Estimated by a model fitted to DFT

A Na dopant on a Zr site neighboring a Ca dopant on a Zr site in monoclinic ZrO₂ was studied in ML-estimated HSE06, where its association energy (energy released on pairing) for Ca_Zr²⁻ + Na_Zr⁻ ⇌ (Ca_Zr–Na_Zr)³⁻ equals 0.44 eV.